ML estimates for real and hypothetical materials:

In2(PS4)(SH)3 [C2/m, No. 12] by ML-r2SCAN → ε_∞ 4.68
CaMn4Si5O15 [P-1, No. 2] by ML-r2SCAN+U and HSE06 → ε_∞ 2.91
Na2CdBr4 (sodium cadmium bromide) [Pbam, No. 55] by ML-r2SCAN → ε_∞ 3.23
Ba2CaThH2O4 [P21, No. 4] by ML-HSE06 → ε_∞ 3.72
AgGaSnSe4 (silver gallium tin selenide) [I-4, No. 82] by ML-HSE06, on the structure from r2SCAN+rVV10 → optical dielectric constant ε_∞ calculated with HSE06 7.14
Mg3BeSe4 (magnesium beryllium selenide) [P-43m, No. 215] by ML-r2SCAN0 → ε_∞ 4.31
ZnAl2GeAs4 [Cmc21] by ML-r2SCAN → ε_∞ (r2SCAN) 10.6
C20H12Cd3N14S6 [P-1, No. 2] by ML-r2SCAN → ε_∞ (r2SCAN) 3.12
Mg2NbVCd2N6 [P1, No. 1] by ML-r2SCAN → ε_∞ 6.66
SrZnSn2O6 (strontium zinc tin oxide) [R3, No. 146] by ML-r2SCAN → ε_∞ (r2SCAN) 3.94
LiZnHgInSe4 [I-4, No. 82] by ML-r2SCAN → ε_∞ (r2SCAN) 6.85
Y4ZrTi2Bi8O23 [P-1, No. 2] by ML-HSE06 → ε_∞ 5.28
AlAsO3 [R-3] by ML-r2SCAN → ε_∞ (r2SCAN) 3.25
KSr2AlO4 (potassium strontium aluminum oxide) [I-42m, No. 121] by ML-r2SCAN → ε_∞ 3.04
SrPdF6 (strontium palladium fluoride) [R-3, No. 148] by ML-HSE06 → ε_∞ 2.45
K3AmSb2O6 [P-3m1, No. 164] by ML-HSE06 → ε_∞ 3.37
RbCrI3 (rubidium chromium iodide) [C2/c, No. 15] by ML-r2SCAN+U+rVV10 and HSE06 → ε_∞ 3.77
RbMg(BH4)3 [P21] by ML-r2SCAN → ε_∞ 2.28
Cs2Y8Bi4O19 (cesium yttrium bismuth oxide) [P2, No. 3] by ML-r2SCANh → ε_∞ 3.74
CdAu2(MoO4)4 [Fdd2, No. 43] by ML-HSE06 → ε_∞ 3.78
RbMgBr2Cl [Pnma, No. 62] by ML-r2SCAN → ε_∞ (r2SCAN) 2.95
SrZr6O2F22 [P63mc] by ML-HSE06 → ε_∞ 2.65
DyNaBi2O8 (dysprosium sodium bismuth oxide) [P-1, No. 2] by ML-r2SCAN → ε_∞ 4.53
YMgGa3H14 [Fm-3c] by ML-r2SCAN → ε_∞ 3.41
NaNdO2 (sodium neodymium oxide) [P-1, No. 2] by ML-r2SCAN → ε_∞ (r2SCAN) 3.58
Ge2Sb2Se4SO [P-1, No. 2] by ML-HSE06 → ε_∞ 8.5
C12H16O7 [P-1, No. 2] by ML-r2SCAN → ε_∞ (r2SCAN) 2.55
KErP2S7 [P21/c] by ML-r2SCAN → ε_∞ 4.41
BaLaAgTeSe2 [Cmcm] by ML-r2SCAN and r2SCAN+rVV10 → ε_∞ 6.58
RbEr6VPbS6O7 [Pnma, No. 62] by ML-HSE06 → ε_∞ 4.86
K9Fe2S7 [P213] by ML-r2SCANh → ε_∞ 3.38
Ga3BAs4 [I-42m, No. 121] by ML-HSE06 → ε_∞ 10.9